Formula & Symmetry & System & Method & Energy to exchange two nearby atoms [eV] \\
\hline
Nb3Sn3C & Cmcm & Sn and Nb on each other's sites, charge: 0 & ML-r2SCAN & 3.09 \\